Estimated by a model fitted to DFT

- Mg$_{2}$GeO$_{4}$ (110)/HgCdTe$_{2}$ (100) [zincblende (110)] stack: ML-estimated r²SCAN+rVV10 interface separation energy 0.6 J/m²
- Ni$_{3}$P (100)/SrTl (100) stack: ML-estimated r²SCAN+rVV10 interface separation energy 2.3 J/m²
- Ti$_{3}$SiC$_{2}$ (0001)/cubic HfO$_{2}$ (111) stack: ML-estimated r²SCAN+rVV10 (remark: this method failed a lab check: work of separation) interface separation energy 2.4 J/m²
- Au (100)/LaS (100) stack: ML-estimated r²SCAN+rVV10 interface separation energy 2.2 J/m²
- LiPd (0001)/FeSn (0001) stack: ML-estimated r²SCAN+rVV10 interface separation energy 3.2 J/m²
- Fm-3m Ca(100) on Pm-3m VRh3(110): ML-estimated r²SCAN+rVV10 interface separation energy 3.4 J/m²
- Ga (010)–K-terminated KMgF$_{3}$ (001) interface: ML-estimated r²SCAN+rVV10 (remark: this method failed a lab check: a work of adhesion's change between two substrates) work of interfacial separation per unit area 0.3 J/m²
- Im-3m Li(100) on Fd-3m Ge(100): ML-estimated r²SCAN+rVV10 (remark: this method failed a lab check: work of separation) interface separation energy 2.1 J/m²
- Os (0001)/TiSi$_{2}$ (010) (Fddd) stack: ML-estimated r²SCAN+rVV10 interface separation energy 4.9 J/m²
- Hf (0001)–B-terminated HfB$_{2}$ (0001) interface: ML-estimated r²SCAN+rVV10 (remark: this method has passed no lab check, and failed one on pairs that react) work of interfacial separation per unit area 7.7 J/m²
- I41md NbAs(103) on P4/mmm SrNb4O6(001): ML-estimated r²SCAN+rVV10 interface separation energy 1.3 J/m²
- Ir (110)/TiAl$_{3}$ (101) stack: ML-estimated r²SCAN+rVV10 interface separation energy 5.3 J/m²
- Fm-3m HfO2(111) on F-43m SiC(100): ML-estimated r²SCAN+rVV10 interface separation energy 3.1 J/m²
- Bi (0001)–N-terminated Ti$_{3}$AlN (001) interface: ML-estimated r²SCAN+rVV10 (remark: this method has passed no lab check, and failed one on pairs that react) work of interfacial separation per unit area 1.5 J/m²
- Fm-3m ThP(100) on P42/mnm CoF2(101): ML-estimated r²SCAN+rVV10 (remark: this method failed a lab check: work of separation) interface separation energy 1.2 J/m²
- Ni$_{3}$N (0001)/LiBr (100) stack: ML-estimated r²SCAN+rVV10 (remark: this method failed a lab check: work of separation) interface separation energy 0.7 J/m²
- Au (100)/GaAs (100) stack: ML-estimated r²SCAN+rVV10 (remark: this method failed a lab check: work of separation) interface separation energy 1.6 J/m²
- CaHCl (001)/BiCuS$_{2}$ (001) stack: ML-estimated r²SCAN+rVV10 interface separation energy 0.3 J/m²
- LuMg (100)/RbLuSe$_{2}$ (10-14) stack: ML-estimated r²SCAN+rVV10 (remark: this method failed a lab check: work of separation) interface separation energy 0.9 J/m²
- TaP (001)/BAs (110) stack: ML-estimated r²SCAN+rVV10 (remark: this method failed a lab check: work of separation) interface separation energy 3.9 J/m²
- Bi (0001)–W$_{2}$B (101) interface: ML-estimated r²SCAN+rVV10 (remark: this method has passed no lab check, and failed one on pairs that react) work of interfacial separation per unit area 1.9 J/m²
- Ta (110)–ZnF$_{2}$ (100) interface: ML-estimated r²SCAN+rVV10 (remark: this method has passed no lab check, and failed one on pairs that react) work of interfacial separation per unit area 2.3 J/m²
- Ti$_{3}$AlC (111)/TaMoN (001) stack: ML-estimated r²SCAN+rVV10 interface separation energy 2.9 J/m²
- CoGa (110)/Ir (100) stack: ML-estimated r²SCAN+rVV10 interface separation energy 4.8 J/m²
- TaSi$_{2}$ (10-11)/Ga$_{2}$Te$_{5}$ (100) stack: ML-estimated r²SCAN+rVV10 (remark: this method failed a lab check: work of separation) interface separation energy 1.4 J/m²
- Na$_{2}$Se (110)/KI (100) stack: ML-estimated r²SCAN+rVV10 interface separation energy 0.2 J/m²
- Ni (001)–CdF$_{2}$ (110) interface: ML-estimated r²SCAN+rVV10 (remark: this method failed a lab check: a work of adhesion's change between two substrates) work of interfacial separation per unit area 1.4 J/m²
- PtSn (10-10)/PtTe$_{2}$ (0001) stack: ML-estimated r²SCAN+rVV10 interface separation energy 0.7 J/m²
- Pm-3m VRh3(110) on P21/m ZrSe3(001): ML-estimated r²SCAN+rVV10 (remark: this method failed a lab check: work of separation) interface separation energy 2.2 J/m²
- Ho (0001)/FeAl$_{6}$ (001) stack: ML-estimated r²SCAN+rVV10 interface separation energy 3.1 J/m²
- V$_{2}$AlC (0001)/MgAl$_{2}$O$_{4}$ (111) stack: ML-estimated r²SCAN+rVV10 (remark: this method failed a lab check: work of separation) interface separation energy 3.1 J/m²
- I4/mmm Pt2Si(100) on Im-3m W(100): ML-estimated r²SCAN+rVV10 interface separation energy 4.4 J/m²